- SiO2 (space group P3121), Y on Si's site, in the growth that favours it most: ML-r2SCAN with HSE06 band edges (remark: further charges may be stable) formation energy with Fermi level in mid gap 2.7 eV
- rhombohedral PtNiF6 (space group R-3): ML-r2SCAN+U electron effective mass 4 m_e
- amorphous Co71Si29 at 2.299 g/cm³: ML-r2SCAN+rVV10 (remark: a learned potential made the glass) formation energy 0.0 eV/atom
- tetragonal Mo2CaO2 (space group I4/mmm): ML-DFT (PBEsol) predicted band gap 0.0 eV